Crystal; Symmetry; Case; Functional; Remark; Result
Sc3InTe4Se2; Cc; bromine-for-selenium substitution (Br_{Se}); ML-HSE06; further charges may be stable; donor level (+/0) above Ev 1.10 eV
La0.5Y0.5Sc0.75Lu0.25O3/Ba0.5Ca0.5Zr0.75Ge0.25O3 (substrate: PbZr0.75Sn0.25O3(001)); -; -; an ML model of a dielectric-dependent hybrid + spin-orbit coupling; this method failed a lab check; conduction band offset (Ba0.5Ca0.5Zr0.75Ge0.25O3 relative to La0.5Y0.5Sc0.75Lu0.25O3) -1.14 eV
ZrTiAu6; C2/m; -; ML-r²SCAN; -; K0 155 GPa
TaV2S6; P-1; neutral tantalum vacancy (Vac_{Ta}), Ta-rich growth conditions; ML-r²SCAN; -; formation energy E_f 5.61 eV
a-Sb14Te27Se35S24 (at.%); -; -; ML-r2SCAN+rVV10; a learned potential made the glass; density 4.66 g cm⁻³
In0.75Ga0.25P/In0.25Al0.75As0.5Sb0.5 (substrate: In0.5625Al0.4375As0.3125P0.6875(001)); -; -; ML-HSE06 + spin-orbit coupling; this method failed a lab check; conduction band offset (In0.25Al0.75As0.5Sb0.5 relative to In0.75Ga0.25P) 0.39 eV
a-Ge28As16Te29Se27 (at.%); -; -; an ML model of a learned potential; -; density 4.76 g cm⁻³
Rb5BiSn8; R-3m; (0001) surface, from the bulk band edges; ML-HSE06; -; ionization energy 2.66 eV
ZrCr2/CdTe(001); -; -; ML-r2SCAN with HSE06 band edges; this method failed a lab check; ΦBn 0.39 eV
Ge4TeO2; R-3m; -; ML-r2SCAN+rVV10; -; predicted bandgap energy 0.00 eV
a-Si0.58W0.27Al0.15O1.46N0.49; -; -; ML-r2SCAN+rVV10; a learned potential made the glass; elastic modulus 94 GPa
Mg2ZnMoN4; I-42m; at 300 K; ML-r²SCAN; -; isotopically pure lattice thermal conductivity 35 W/m-K
AgCu6GaO6; R-3m; -; ML-r²SCAN; -; hole effective mass mh* 2.45 mₑ
Hf4ScMn6Nb2Fe5; Amm2; -; ML-r²SCAN; -; plasma energy 1.81 eV
GaP5O14; Cm; at 300 K; ML-r²SCAN; -; isotopically pure lattice thermal conductivity 1.78 W/m-K
Rb2CuP; Cmcm; interstitial Li, in the growth that favours it most; ML-r2SCAN+rVV10 with HSE06 band edges; further charges may be stable; formation energy with the Fermi level at midgap 1.02 eV
MgRhIr; P63/mmc; -; ML-r2SCANh; -; formation energy per atom -0.28 eV/atom
Ga2Si2O7; P-1; -; ML-r²SCAN; -; G 83 GPa
amorphous SiO2/HfO2 with a mixed-oxide dipole layer (75% Nb, 25% Zr); -; -; ML-r²SCAN; "a learned potential made the glass; this method failed a lab check; the HfO2 is largely crystalline"; Vth shift -0.163 V
BaB3N3F2; P321; -; ML-HSE06; -; predicted bandgap energy 5.66 eV
Sr4Hf2O9; Cmmm; (041) facet, from the bulk band edges; ML-r²SCAN; -; ionization energy 4.40 eV
Mg3Ge11Se12S3; P21; -; ML-r2SCAN+rVV10; -; G 21.4 GPa
C12H6Li2O4; P21/c; -; ML-r2SCAN+rVV10; -; hole effective mass mh* 5.5 mₑ
Pt(111) bonded to ThO2(111); -; -; ML-r2SCAN+rVV10 with HSE06 band edges; -; ΦBn 3.35 eV
CaVP2O7; P-1; (11-1) surface, from the bulk band edges; ML-HSE06; -; ionization energy 5.25 eV
ZnS0.1875Se0.8125/GaAs0.6875P0.3125 (substrate: MgS0.5Se0.5(001)); -; -; ML-HSE06 + spin-orbit coupling; this method failed a lab check; valence band offset (ZnS0.1875Se0.8125 relative to GaAs0.6875P0.3125) -0.88 eV
ThGa4C4; Fdd2; neutral gallium vacancy (V_{Ga}), Ga-rich growth conditions; ML-r²SCAN; -; formation energy E_f 1.99 eV
Rh(111) bonded to AlN(10−10); -; -; ML-r2SCAN+rVV10; this method failed a lab check; work of separation 2.76 J/m²
CsInGaAsS2; Imm2; -; ML-HSE06; -; predicted bandgap energy 2.08 eV
leiteite zinc metaarsenite; -; chlorine-for-oxygen substitution (Cl_{O}); ML-r2SCAN+rVV10 with HSE06 band edges; further charges may be stable; acceptor level (0/-) above Ev 3.53 eV
Ba2SrAl6O12; P-1; -; ML-r²SCAN; -; static εr 9.5
Na2AgPS4; P21; -; ML-r2SCAN+rVV10; -; electron effective mass 0.85 mₑ